Estimates for ideal, clean interfaces

Formula	Theory	Remark	W_sep [J/m2]
ZrGe(110) (Pnma)/CdTe(110) (F-43m)	ML-predicted r2SCAN+rVV10	this method failed a lab check: work of separation	1.02
Co₂MnGa(110) (Fm-3m)/Ga₂O₃(100) (C2/m)	ML-predicted r2SCAN+rVV10	this method failed a lab check: work of separation	1.16
P63/mcm Ti5Si3(0001) on P4/mbm Hf3Ge2(110)	ML-predicted r2SCAN+rVV10	-	3.49
MnPd(110) (P4/mmm)/Ir₃Si(110) (I4/mcm)	ML-predicted r2SCAN+rVV10	-	4.7
CuSe₂(101) (Pnnm)/GaSb(110) (F-43m)	ML-predicted r2SCAN+rVV10	this method failed a lab check: work of separation	0.7
ZrSi(001) (Cmcm)/MgBr₂(0001) (P-3m1)	ML-predicted r2SCAN+rVV10	this method failed a lab check: work of separation	0.34
Pm-3m TbMg(111) on I4/mmm TiAl3(101)	ML-predicted r2SCAN+rVV10	-	2.65
BaTiO₃(110) (P4mm)/LaCrO₃(001) (Pnma)	ML-predicted r2SCAN+rVV10	-	3.29
ZrS(001) (P4/nmm)/Pd₃Te₂(010) (Cmcm)	ML-predicted r2SCAN+rVV10	-	0.97
SiTe₂(0001) (P-3m1)/AgI(100) (F-43m)	ML-predicted r2SCAN+rVV10	this method failed a lab check: work of separation	0.3
P4/nmm AgLaOS(001) on Pm-3m CsPbF3(110)	ML-predicted r2SCAN+rVV10	-	0.55
Mo₃Al₂C(100) (P4₁32)/Sr₄P₂O(001) (I4/mmm)	ML-predicted r2SCAN+rVV10	this method failed a lab check: work of separation	2
CaCN₂(01-12) (R-3m)/CuRhO₂(10-14) (R-3m)	ML-predicted r2SCAN+rVV10	-	0.67
Rh(001)/VB(111)	ML-predicted r2SCAN+rVV10	this method has passed no lab check, and failed one on pairs that react	5.86
Mg(0001) (P6₃/mmc)/Ta₅B₆(111) (Cmmm)	ML-predicted r2SCAN+rVV10	-	2.54
CoCr₂O₄(100) (Fd-3m)/SrHBr(001) (P4/nmm)	ML-predicted r2SCAN+rVV10	-	1.04
Pt(110) (Fm-3m)/CdS(110) (F-43m)	ML-predicted r2SCAN+rVV10	this method failed a lab check: work of separation	1.87
I4/mcm Co2B(110) on P21/m Pt6Si5(001)	ML-predicted r2SCAN+rVV10	-	4.73
NdPt₂(111) (Fd-3m)/Co₂Si(001) (Pnma)	ML-predicted r2SCAN+rVV10	-	3.54
HoTe(100) (Fm-3m)/SiC(110) (F-43m)	ML-predicted r2SCAN+rVV10	this method failed a lab check: work of separation	1.66
Ta₂C(10-10) (P-3m1)/TiAl₃(001) (I4/mmm)	ML-predicted r2SCAN+rVV10	-	5.28
TaN(100) (Fm-3m)/CaTi₂O₄(001) (Cmcm)	ML-predicted r2SCAN+rVV10	-	2.08
La(001)/BaF₂(110)	ML-predicted r2SCAN+rVV10	this method failed a lab check: a work of adhesion's change between two substrates	0.67
Fm-3m PtIn2(111) on P6/mmm YCu5(0001)	ML-predicted r2SCAN+rVV10	-	2.14
MnPd(001) (P4/mmm)/LaMg(100) (Pm-3m)	ML-predicted r2SCAN+rVV10	-	2.85
HfH₂(101) (I4/mmm)/ZnGa₂S₄(100) (I-4)	ML-predicted r2SCAN+rVV10	this method failed a lab check: work of separation	1.06
Pt3Sn(111) on GeO2(100) (rutile structure)	ML-predicted r2SCAN+rVV10	this method failed a lab check: a work of adhesion's change between two substrates	0.54
P63/mmc NiSb(10-10) on Fm-3m Ag(110)	ML-predicted r2SCAN+rVV10	-	1.74
SnTe(111) (Fm-3m)/RbLuS₂(10-14) (R-3m)	ML-predicted r2SCAN+rVV10	-	0.42
NbRh₃(110) (Pm-3m)/SrTiO₃(110) (Pm-3m)	ML-predicted r2SCAN+rVV10	this method failed a lab check: work of separation	2.24
MoN(10-11) (P6₃mc)/ZrRh₃(110) (Pm-3m)	ML-predicted r2SCAN+rVV10	-	3.77
P6/mmm HfB2(11-20) on Fm-3m Au(110)	ML-predicted r2SCAN+rVV10	-	3.19